| Compound | Space group | Case | Method | Remark | Ionization potential [eV] |
|---|---|---|---|---|---|
| Ba3Cs2F12K4 | P-1, No. 2 | (1 1 3) slab | ML-r2SCAN | - | 6.18 |
| GaCuAgBS4 | P-1 | (1-11) surface | ML-r2SCAN | - | 5.54 |
| AsCdTe | Pnna, No. 52 | (0 0 1) slab | ML-r²SCAN+rVV10 | - | 5.25 |
| C8H22MnSi2 | P-1, No. 2 | (1 -1 0) slab | ML-r2SCAN | - | 3.72 |
| C10H8N4S | P3_221, No. 154 | (01-11) slab | ML-r²SCAN+rVV10 | - | 5.65 |
| CaO8S2Zn | P-3, No. 147 | (0001) slab | ML-r2SCAN | - | 6.86 |
| Al3BO6 | Pnma | (101) surface | ML-r²SCAN+rVV10 | - | 7.12 |
| MgMo2Se6W | Imm2, No. 44 | (1 1 2) slab | ML-r²SCAN+rVV10 | - | 4.95 |
| MgO27Zn26 | F-43m, No. 216 | (1 1 0) slab | ML-r2SCAN | - | 6.10 |
| Ba2SiO4 | P-62m | (11-21) surface | ML-r2SCAN | - | 4.24 |
| GaO2PTe2 | C2, No. 5 | (1 0 -1) slab | ML-r2SCAN | - | 5.55 |
| MoN5Y3 | Cmce, No. 64 | (0 1 0) slab | ML-r2SCAN | - | 4.30 |
| Al22Co3LiO38 | P1, No. 1 | (1 0 0) slab | ML-r²SCAN+rVV10 | - | 6.12 |
| CaGa2ZrN4 | I-42m | (102) surface | ML-r²SCAN+rVV10 | - | 3.98 |
| Ca3OSn | Pnma, No. 62 | (0 0 1) slab | ML-r2SCAN | - | 1.97 |
| PdTiO3 | Amm2 | (100) surface | ML-r2SCAN | - | 5.67 |
| Cs2SnS3 | C2/m | (110) surface | ML-r²SCAN+rVV10 | - | 4.71 |
| GeTe3Ti | P-1, No. 2 | (0 0 1) slab | ML-r2SCAN | - | 5.10 |
| Al2Li3N3 | R-3m, No. 166 | (10-11) slab | ML-r2SCAN | - | 3.22 |
| Li2PbGe3O9 | P63/m | (11-20) surface | ML-r2SCAN | - | 7.33 |
| I2ScTl | I-42d, No. 122 | (1 1 0) slab | ML-r²SCAN+rVV10 | - | 4.33 |
| NiO3Pt | Pna2_1, No. 33 | (0 1 0) slab | ML-r2SCAN | - | 6.27 |
| AsCa2NaS4Y2 | C2/m, No. 12 | (1 3 1) slab | ML-r²SCAN+rVV10 | - | 4.22 |
| GdN2OTa | Fmmm, No. 69 | (1 1 0) slab | ML-r2SCAN | - | 5.01 |
| Sb2Te3 | P2_1/m, No. 11 | (1 0 0) slab | ML-r2SCAN | - | 4.91 |
| Bi5Fe3O16SbZn | P-1, No. 2 | (1 -1 2) slab | ML-r²SCAN+U | - | 5.73 |
| Rb3VTe2Se2 | Fmm2 | (100) surface | ML-r²SCAN+rVV10 | - | 4.48 |
| Ba7SrGe4 | Pnma | (100) surface | ML-r²SCAN+rVV10 | - | 1.87 |
| F4OSnSr | Cc, No. 9 | (0 1 0) slab | ML-r²SCAN+U | - | 7.78 |
| KPrS3Tl2 | P2_1/m, No. 11 | (0 0 1) slab | ML-r²SCAN+rVV10 | 4f levels left out | 4.63 |
| K2Te4ZnZr | I-42m, No. 121 | (1 1 0) slab | ML-r²SCAN+rVV10 | - | 3.59 |
| FSeY | P6_3/mmc, No. 194 | (10-10) slab | ML-r2SCAN | - | 5.93 |